Te3H24C7S21N (No. 9) | ML-r2SCAN+rVV10 | formation energy from the elements: -0.08 eV/atom
NaSb3Te5 (C2/m) | ML-r2SCAN meta-GGA | electronic contribution to the dielectric constant from r2SCAN: 24.1